Estimated by a model fitted to DFT

When the +2 state of diffusing Cd interstitials in HfZrO4 (space group Pc) (ordered ferroelectric) is calculated with ML-predicted HSE06, the migration energy is 1.68 eV. When a complex of the Ge_Ti substitutional defect and the Br_O substitutional defect at nearest-neighbour separation in rutile TiO2 is calculated with estimated HSE06, the binding energy (positive if they attract) (between neutral defects) is 0.12 eV. We ran ML-estimated HSE06 on La substituting for Ga adjacent to Li at a site normally held by Ga in wurtzite GaN (space group P63mc) and found that its reaction energy gain for La_Ga(+1) + Li_Ga(0) → La_Ga–Li_Ga(+1) is 1.59 eV. When the As-on-O substitution with the Li-on-In substitution as its nearest neighbour in bixbyite In2O3 is calculated with ML-HSE06, the energy released by the reaction As_O(+3) + Li_In(-2) → As_O–Li_In(+1) is 4.19 eV. When a vacant Si site as a nearest neighbour of K substituting for Ge in zinc-blende SiGe (space group F-43m) (an ordered alloy) is calculated with surrogate HSE06, the binding energy (positive if they attract) (Fermi level at mid-gap) is 3.04 eV. We ran estimated r2SCAN on Sc_Ti–V_Ti pair in rock-salt TiC and found that its diffusion barrier is 4.99 eV. We ran estimated r2SCAN on the +4 state of interstitial Hf in Y2O3 (bixbyite) and found that its activation energy for migration is 2.11 eV. When a complex of a C atom occupying a N site and Ta on the B site in c-BN is calculated with ML-predicted HSE06, the fixed-charge binding energy for C_N(-1) + Ta_B(+1) → C_N–Ta_B(0) is 1.14 eV.